Approximate values from a learned model for known or invented materials

(1 0 0)-oriented MoO12Te3 surface [Ima2, orthorhombic], from the bulk band edges | ML-r2SCAN | valence band maximum below the vacuum level: 9.36 eV
CuSb2Zr6 [P-62m, hexagonal] | ML-PBEsol | electrical resistivity at 300 K: 48 micro-ohm cm
Cd4In5Ag5Hg6Te20 [I-42m], temperature: 300 | ML-r2SCAN+rVV10 | direction-averaged phonon thermal conductivity of the isotopically pure crystal at 300 K from the Boltzmann transport equation with r2SCAN: 0.52 W m-1 K-1
W(110) on K-ended KMgF3(001) (cubic perovskite structure) | ML-r2SCAN+rVV10 (remark: this method failed a lab check) | work of separation: 0.28 J m⁻²